We used a machine-learned model to estimate what the named method would give for every value below; these are not calculations or measurements. Some random noise has been added.

In the case of the Pd-Mg pair (Pd_Zn–Mg_Zn) in zinc monoxide (ZnO), the binding energy (positive if they attract) (between neutral defects) from surrogate HSE06 hybrid DFT is about 0.5 eV.
When interstitial F adjacent to interstitial Cu in baddeleyite (ZrO2) is treated with surrogate HSE06 hybrid DFT, the pair binding energy for neutral pair from neutral constituents (positive = bound) is 4.0 eV.
The surrogate HSE06 hybrid DFT value of the pair binding energy (energy released on pairing) for neutral pair from neutral constituents for a titanium–lithium defect pair (Ti<sub>i</sub>–Li<sub>i</sub>) in C-type Sc<sub>2</sub>O<sub>3</sub> is 0.5 eV.
In surrogate HSE06 hybrid DFT, the pairing energy (neutral defects, positive means attraction) associated with arsenic incorporated on the indium sublattice next to gold incorporated on the indium sublattice in In1 P1 is 1.3 eV.
If you need the binding energy of the complex (energy released on pairing) for neutral pair from neutral constituents for a pair made of a molybdenum interstitial defect and a beryllium dopant on an indium site in CuAu-I ordered InGaAs2 (No. 115, ordered mixed crystal), surrogate HSE06 hybrid DFT gives 1.2 eV.
Property: Eb (energy released on pairing) for neutral defects; system: the Mn–O complex (Mn_i–O_i) in zircon (ZrSiO4); surrogate HSE06 hybrid DFT value: 3.7 eV.
Surrogate HSE06 hybrid DFT predicts the binding energy (positive if they attract) (between neutral defects) for interstitial Au next to interstitial Cl in rutile GeO2 (P42/mnm) to be about 1.1 eV.
Q: What is the surrogate HSE06 hybrid DFT E_bind for neutral pair from neutral constituents (positive means attraction) for the Re–vacancy complex (Re_Cd–V_Te) in cadmium telluride (CdTe)? A: 0.07 eV.
